La2AcWO6Cl3 [Pmm2, orthorhombic] by ML-r²SCAN -> static relative permittivity 18.0
Mg3Hg3Ge6As8P4 [I-4, tetragonal], P_Mg by ML-HSE (remark: further charges may be stable) -> (+/0) thermodynamic transition level above the valence band edge 0.84 eV
BaCr2O6 [Cmcm, orthorhombic] by ML-r2SCAN+U -> shear modulus of elasticity 24.8 GPa
SrNi2Zn2 [P4/mbm] by ML-r²SCAN -> Drude plasma frequency 3.90 eV
Rb2Cd2O3 [C2/m, monoclinic] by ML-r2SCAN+rVV10 -> mh 1.91 mₑ
Ba3CsN [P63/mmc, hexagonal] by ML-r2SCAN+rVV10 -> Drude plasma frequency 1.68 eV
Ta3Ni3Sn2Rh2 [Cm, monoclinic], neutral Vac_Ta, under tantalum-rich conditions by ML-LDA -> formation energy 2.25 eV
amorphous silicon strontium oxynitride (Si0.96Sr0.04O1.575N0.256) by ML-r2SCAN+rVV10 (remark: a learned potential made the glass) -> gravimetric density 2.46 g/cc
GaAs0.4375P0.5625/Ge on GaAs(001) by ML-HSE06 with spin–orbit coupling (remark: this method failed a lab check) -> VBO (first layer relative to the second layer) -0.72 eV
body-centered cubic Mo(110)/cubic ZnS(110) interface, fit 2 by ML-r2SCAN+rVV10 with HSE06 band edges (remark: this method failed a lab check) -> electron Schottky barrier 0.78 eV
MgTiO3(0001)/CuAu(101) interface by ML-r2SCAN+rVV10 (remark: this method failed a lab check) -> ideal work of separation 0.80 J m⁻²
In0.4375Ga0.5625As0.9375Sb0.0625/Zn0.6875Mg0.3125S0.3125Se0.6875 on InP(001) by ML-HSE06 with spin–orbit coupling (remark: this method failed a lab check) -> CBO (second layer relative to the first layer) 0.71 eV
amorphous Co0.74B0.12Ta0.1Ga0.04 by ML-r²SCAN (remark: a learned potential made the glass; the modulus is about 15% above a fully relaxed glass's) -> Young's modulus 168 GPa
amorphous Si0.74W0.26 by ML-r²SCAN (remark: a learned potential made the glass; the modulus is about 15% above a fully relaxed glass's) -> Young's modulus 148 GPa
amorphous Si0.7Nb0.3O1.84N0.2/GaN gate stack by ML-r2SCAN with hybrid band edges (remark: a learned potential made the glass; this method failed a lab check) -> conduction band offset (insulator relative to the semiconductor) 1.76 eV
face-centered cubic palladium, dilute-limit Si incorporation by ML-r²SCAN -> solution energy E_sol (elemental solute reference) -1.83 eV
tetragonal MoSi2(001)/orthorhombic FeP2(010) interface by ML-r2SCAN+rVV10 with HSE06 band edges (remark: this method failed a lab check) -> electron Schottky barrier 0.34 eV
amorphous Se0.37Sb0.32S0.31 by ML-HSE (remark: a learned potential made the glass) -> estimated band gap Eg excluding band-tail states 1.66 eV
K2NaAlGeS5 [P1, triclinic] by ML-G0W0 with spin-orbit coupling -> estimated bandgap 4.86 eV
La2Pd3In4 [Pnma, orthorhombic] by ML-r²SCAN -> shear modulus of elasticity 27.1 GPa
BaFe6V4O20 [P-1, triclinic] by ML-HSE -> shear modulus of elasticity 46.3 GPa
Si2N2O(110)/TiN(001) interface by ML-r2SCAN+rVV10 (remark: this method failed a lab check) -> ideal work of separation 1.57 J m⁻²
ordered Zn0.25Mg0.75Te [P-43m, cubic], Zn_Te by ML-HSE (remark: further charges may be stable) -> (+/0) thermodynamic transition level above the valence band edge 1.54 eV
crystalline Re on amorphous HfSiO4 with 7 O/nm² between them by ML-r²SCAN (remark: a learned potential made the glass) -> rigid work of separation 0.79 J m⁻²